Machine-learning estimates, not calculations

ML-HSE06 run on wurtzite ZnO [P63mc], Y on Zn's site next to interstitial H finished: pairing energy (> 0 is attractive) for neutral defects = -0.24 eV
ML-predicted HSE06 run on alpha-Al2O3 [R-3c], N on O's site next to P on Al's site (remark: shallow levels aren't counted) finished: ε(-/3-) − E_v = 6.73 eV
ML-estimated HSE06 run on monoclinic hafnium oxide [P2_1/c], Mo substituting for Hf complexed with an interstitial Cu atom (remark: shallow levels aren't counted) finished: ε(+/0) − E_v = 4.13 eV
ML-HSE06 run on beta-Ga2O3 [C2/m], P on O's site next to S on O's site finished: pairing energy (> 0 is attractive) for Fermi level at the host's own trapped hole's level = -4.33 eV